Estimates, from a fitted model

# ML-estimated average atomic volume [Å³ per atom]; ML-estimated formation enthalpy [eV/atom]; ML-estimated elastic modulus [GPa]; ML-estimated thermal conductivity [W/mK]
Ca3Mg2Sn3H2O12: 11.2 -2.47 170 2.62
ErMgPb: 26 -0.53 83 10.3
AsPPb4O8: 16.5 -1.64 48.0 0.92
Ba3P6H20Ti6O22: 11.5 -1.87 63 1.90
K2Mg2C3O9: 11.9 -2.21 83 3.03
BaCaVAs2O9: 13.9 -2.39 95 1.82
Se12H12CuV10O6: 14.2 -1.01 66 2.69
RbGe3 [I-4m2]: 28 -0.15 40.5 2.65